Machine-learning estimates, not calculations

Calculations on the first-neighbour pair formed by a vacancy left by a missing Al atom and the Co_i defect in wurtzite AlN (P63mc) with surrogate HSE06 yield a binding energy associated with v_Al(-1) + Co_i(+1) → v_Al–Co_i(0) of 4.31 eV.

With ML-predicted HSE06, we obtain for the Bi_C-Si_C complex in 4H-SiC (P63mc) an association energy for Bi_C(-1) + Si_C(0) → Bi_C–Si_C(-1) of 0.09 eV.

Calculations on the nearest-neighbour configuration of an extra O atom between lattice sites and B on the C sublattice in cubic diamond (C) with ML-HSE06 yield a binding energy for B_C(-1) + O_i(0) → B_C–O_i(-1) of 0.28 eV.

With estimated HSE06, we obtain for the Hf_Si-Na_i pair in β-Si3N4 a neutral complex dissociation energy of 1.51 eV.

With surrogate HSE06, we obtain for one F atom in place of a host Se atom immediately neighbouring substitutional O on the Se site in zinc-blende ZnSe a binding energy (positive if they attract) (between neutral defects) of 0.24 eV.

With estimated HSE06, we obtain for an empty Hf lattice site and one Sr atom in place of a host Zr atom side by side in HfZrO4 (Pc) (an ordered alloy) a binding energy (positive if they attract) (Sr_Zr(-2) + v_Hf(0) → Sr_Zr–v_Hf(-2)) of 1.27 eV.

With ML-estimated HSE06, we obtain for the first-neighbour pair formed by a single N atom replacing O and an interstitial Cu atom in α-quartz SiO2 (P3221) a pair binding energy for a Fermi level at the conduction band's bottom of -0.25 eV.

With surrogate HSE06, we obtain for Fe on Hf's site next to Sn on Hf's site in monoclinic HfO2 a binding energy at E_F = the host's own trapped hole's level of -0.03 eV.

Calculations on one Al atom in place of a host Zn atom directly beside one Y atom in place of a host Zn atom in crystalline InGaZnO4, with Ga and Zn ordered in rows with ML-estimated HSE06 yield a pair binding energy at total charge +2 of -0.25 eV.

With ML-HSE06, we obtain for the nearest-neighbour pair of Li at an interstitial site and substitutional P on the Ga site in zinc-blende GaAs a pair binding energy for a Fermi level at the valence band's top of -0.71 eV.

With estimated HSE06, we obtain for substitutional indium on the silicon sublattice next to selenium substituting for oxygen in sinoite (Si2N2O) a fixed-charge binding energy for In_Si(-1) + Se_O(+1) → In_Si–Se_O(0) of 1.48 eV.

With surrogate HSE06, we obtain for a nearest-neighbor pair of Y at a Zr site and In on the Zr site in monoclinic ZrO2 a binding energy for In_Zr(0) + Y_Zr(0) → In_Zr–Y_Zr(0) of 1.16 eV.

Calculations on the Ag_Si-Co_i complex in diamond cubic Si (Fd-3m) with surrogate HSE06 yield a binding energy of the neutral pair of 1.4 eV.

Calculations on the Cl_P-W_In complex in zinc-blende InP with ML-predicted HSE06 yield a binding energy associated with Cl_P(+1) + W_In(+1) → Cl_P–W_In(+2) of 0.6 eV.

Calculations on interstitial Mn beside Ag substituting for Sr in tetragonal SrTiO3 with ML-predicted HSE06 yield a defect-pair binding energy for Ag_Sr(0) + Mn_i(+4) → Ag_Sr–Mn_i(+4) of 0.85 eV.

With ML-HSE06, we obtain for a nearest-neighbor pair of Se on the P site and an I_P substitution in zinc-blende GaP a binding energy (Fermi level at the conduction band's bottom) of 0.04 eV.